Estimates, from a fitted model

Columns: ML-estimated Debye temperature [K]; ML-estimated average volume per atom [Å³]; ML-estimated highest Γ-point phonon frequency [cm⁻¹]; ML-estimated compression modulus [GPa]
CeRe2, 186 19.2 250 180
Mg0.99Sc0.01Pd1.25Sb, 274 19.3 240 89
Al4Sc, 490 17.7 360 84
Cs(BiTe2)2, 134 39 140 21.5
KVS2, 302 21 410 47.2
AuLaZn, 176 23 160 68
V0.53Nb0.47, 299 16.0 280 162
TeHg3, 95.8 27 140 35.2